Within ML-DFT-r2SCAN, orthorhombic NaBiS₂ (Ccc2, no. 37) is found to have a density of 5.00 g/cm³. Within ML-DFT-r2SCAN, rhombohedral Sc₃Zr₂Si₂ (R3̄m, no. 166) is found to have a density of 4.34 g/cm³.